Machine-learning estimates, not calculations

4H-carborundum in #186, Mg diffusing interstitially, q = +2; ML-estimated r2SCAN; migration barrier: 2.39 eV
tetragonal zirconium(IV) oxide in #137, diffusion of the In_Zr-Vac_Zr complex, q = -5; surrogate r2SCAN; migration barrier: 2.84 eV
ordered zinc-blende In0.5Ga0.5As in #115, diffusion of the Si_As-Vac_As complex, q = 0; ML-r2SCAN; migration barrier: 2.31 eV
bixbyite yttrium sesquioxide in #206, Pt diffusing interstitially, q = +4; ML-predicted r2SCAN; migration barrier: 1.86 eV
monoclinic hafnium(IV) oxide in #14, diffusion of the P_O-Vac_O complex, q = -1; ML-estimated HSE06; migration barrier: 3.22 eV
rhombohedral lanthanum aluminium oxide in #167, Fe diffusing interstitially, q = +2; estimated HSE06; migration barrier: 2.12 eV
β-trisilicon tetranitride in #176, Zn diffusing interstitially, q = 0; ML-predicted r2SCAN; migration barrier: 0.13 eV
zircon-type hafnium(IV) silicate in #141, N diffusing interstitially, q = +1; ML-estimated r2SCAN; migration barrier: 2.03 eV
α-quartz silicon(IV) oxide in #154, diffusion of the Se_O-Vac_O complex, q = -2; surrogate r2SCAN; migration barrier: 4.93 eV
bixbyite diindium trioxide in #206, N diffusing interstitially, q = +5; estimated r2SCAN; migration barrier: 1.55 eV
GaN in P63mc, W migration by the interstitial mechanism, wurtzite, charge 0; ML-predicted r2SCAN; migration barrier: 1.58 eV
zinc-blende aluminium arsenide in #216, diffusion of the Si_As-Vac_As complex, q = -1; estimated r2SCAN; migration barrier: 2.48 eV
fluorite-type calcium difluoride in #225, S diffusing interstitially, q = -2; ML-r2SCAN; migration barrier: 1.08 eV
ZnSe in F-43m, Ge migration by the vacancy mechanism, zinc-blende, on Zn's site, paired with a vacancy of Zn, charge -2; estimated r2SCAN; migration barrier: 1.62 eV
MgO in Fm-3m, Y migration by the interstitial mechanism, rock-salt, charge +3; surrogate r2SCAN; migration barrier: 3.06 eV
β-gallium sesquioxide in #12, diffusion of the Ni_Ga-Vac_Ga complex, q = -2; ML-HSE06; migration barrier: 2.36 eV